Machine-learning estimates, not calculations

compound, symmetry, system, functional, remark, result
diamond-cubic Ge, -, B on Ge's site next to interstitial Na, surrogate HSE06, -, Fermi-level-dependent binding energy at mid-gap 0.26 eV
Sc2O3, -, "-4 state of Ag on the Sc site paired with a Sc vacancy, bixbyite", surrogate r2SCAN, -, migration barrier 2.35 eV
m-HfO2, -, Ag_Hf-Sc_Hf pair, ML-predicted HSE06, shallow levels aren't counted, transition level below conduction band (-2/-3) 3.65 eV
low quartz (SiO2), -, phosphorus on the silicon site paired with strontium in place of one silicon atom, ML-estimated HSE06, -, charge-conserving binding energy for P_Si(+1) + Sr_Si(-1) → P_Si–Sr_Si(0) 1.87 eV
carbon (C), "Fd-3m, #227", "vanadium hopping between interstitial positions, diamond-cubic, q = +2", ML-predicted HSE06, -, migration barrier 2.36 eV
wurtzite GaN, -, Ag in place of one Ga atom next to an Al atom occupying a Ga site, ML-predicted HSE06, -, Fermi-level-dependent binding energy at mid-gap 0.07 eV
alpha-Al2O3, R-3c, "substitutional gallium on the aluminum sublattice next to an extra, interstitial cobalt atom", ML-estimated HSE06, shallow levels aren't counted, thermodynamic +3/+2 level above the valence band 0.98 eV
α-quartz GeO2, -, Te substituting for O next to interstitial N, ML-HSE06, shallow levels aren't counted, transition level above valence band (+2/+1) 1.52 eV
4H-SiC, -, Te occupying one C site in the first coordination shell of the P-on-C substitution, surrogate HSE06, -, energy gain upon P_C(+1) + Te_C(+2) → P_C–Te_C(+3) -0.91 eV
bixbyite In2O3, -, gallium replacing an oxygen atom paired with a Sr_In substitution, surrogate HSE06, -, pair binding energy (Ga_O(+3) + Sr_In(-1) → Ga_O–Sr_In(+2)) 1.68 eV
zinc-blende SiGe, -, "nitrogen replacing a germanium atom next to a fluorine interstitial, an ordered alloy", ML-estimated HSE06, -, binding energy of the complex formed via N_Ge(+1) + F_i(-1) → N_Ge–F_i(0) 1.33 eV
monoclinic ZrO2, -, substitutional Fe on the Zr sublattice paired with the O vacancy, ML-HSE06, shallow levels aren't counted, ε(-1/-2) measured down from the conduction band edge 0.66 eV
ZnTe, F-43m, "As_Zn–V_Zn complex, q = +1, zinc-blende", estimated r2SCAN, -, migration energy 1.98 eV
HfZrO4, Pc, "strontium in place of one hafnium atom beside silicon in place of one zirconium atom, an ordered alloy", ML-estimated HSE06, -, binding energy for Si_Zr(0) + Sr_Hf(0) → Si_Zr–Sr_Hf(0) 1.54 eV
diamond cubic Si, Fd-3m, nearest-neighbour pair of an empty Si lattice site and the Ni interstitial, surrogate HSE06, -, E_B (neutral) 1.33 eV
cubic BN, -, complex of a single Sb atom replacing B and Zn on the B sublattice at nearest-neighbour separation, ML-estimated HSE06, -, binding energy of the +1 complex 1.39 eV
wurtzite ZnO, P63mc, complex of Ba on the Zn site and interstitial H, surrogate HSE06, -, binding energy at E_F = the valence band's top 0.28 eV
ZnS, F-43m, "Mo migration by the interstitial mechanism, zinc-blende, charge +1", estimated r2SCAN, -, long-range migration barrier 1.01 eV
zircon-type HfSiO4, -, Be on Hf's site next to a vacancy of O, surrogate HSE06, -, pair binding energy (Be_Hf(-2) + v_O(0) → Be_Hf–v_O(-2)) 0.2 eV